Neural-network predictions for possibly hypothetical materials (not first-principles results)

formula; symmetry; system; method; result
NaV3Pt5; Cmcm; (010) surface; ML-r²SCAN; adsorption energy of F by r2SCAN -1.19 eV
TaFeNi2; Pmmn; (001) surface; ML-RPBE; adsorption energy of N by RPBE -0.80 eV
Rb2AuZn; R3m; (0001)-oriented surface; an ML model of the study of adsorption in HSE06+D4 (starting from r²SCAN+rVV10's structures); adsorption energy of CO by HSE06+D4 -0.26 eV
CaMgNi2; Pmma; (001) surface; an ML model of the study of adsorption in HSE06+D4 (starting from r²SCAN's structures); adsorption energy of S by HSE06+D4 -2.51 eV
Li2Nd4Sm4NiRh; I4/mmm; (001)-oriented surface; ML-RPBE; adsorption energy of OH by RPBE -1.97 eV
ZrRh2; Pnma; (001)-oriented surface; ML-RPBE; adsorption energy of O by RPBE -0.67 eV
Ti3TaC2Ba2; R-3m; (01-18)-oriented surface; ML-r²SCAN; adsorption energy of N by r2SCAN -2.64 eV
Ti5Pd2B8; Pmmm; (011)-oriented surface; an ML model of the study of adsorption in HSE06 (starting from r²SCAN's structures); adsorption energy of H2O by HSE06 -1.01 eV
V4Cu5S10; Pmmm; (110)-oriented surface; ML-RPBE; adsorption energy of CH3 by RPBE 0.81 eV
MgFeSnIrAsO8; P212121; (110)-oriented surface; an ML model of the study of adsorption in HSE06 (starting from r²SCAN's structures); adsorption energy of OH by HSE06 -0.40 eV
Ni3Zn2Al2; R-3m; (0001)-oriented surface; ML-RPBE; adsorption energy of H by RPBE -0.20 eV
HfTa2C2; R-3m; (01-18)-oriented surface; ML-r²SCAN; adsorption energy of H by r2SCAN -1.36 eV
NiFe2In3; Cmmm; (001)-oriented surface; ML-r²SCAN; adsorption energy of F by r2SCAN -0.85 eV
CdHfO3; R-3; (10-17)-oriented surface; an ML model of the study of adsorption in HSE06+D4 (starting from r²SCAN's structures); adsorption energy of F by HSE06+D4 1.25 eV
Ca8CuSi4Pt9; P-1; (1-14)-oriented surface; ML-RPBE; adsorption energy of C by RPBE 2.98 eV
VCoAs; Pnma; (210)-oriented surface; an ML model of the study of adsorption in HSE06 (starting from r²SCAN's structures); adsorption energy of H by HSE06 -0.98 eV